Rough figures, taken from calculations and perturbed at random

Crystal & Symmetry & Case & Method & Remark & Result \\
\hline
β-silicon nitride & - & O$_{N}$-Si$_{N}$ associate & approximate HSE06 & the host may rearrange around O_N(-1) & binding energy E$_{b}$ ((O$_{N}$-Si$_{N}$)$^{2-}$ from O$_{N}^{-}$ + Si$_{N}^{-}$, isolated defects minus complex) 0.47 eV \\
cadmium telluride & - & Ga$_{Cd}$-V$_{Cd}$ associate & approximate HSE06 & - & binding energy E$_{b}$ (E$_{F}$ at the VBM, isolated defects minus complex) 0.16 eV \\
zinc oxide & - & Mg$_{Zn}$-Na$_{Zn}$ associate & approximate HSE06 & a level of Mg_Zn–Na_Zn(0) may be missing & transition level ε(0/−) measured from the VBM -0.02 eV \\
4H-silicon carbide & No. 186 & C$_{Si}$-F$_{C}$ associate & approximate HSE06 & - & binding energy E$_{b}$ ((C$_{Si}$-F$_{C}$)$^{3+}$ from C$_{Si}^{0}$ + F$_{C}^{3+}$, isolated defects minus complex) 1.79 eV \\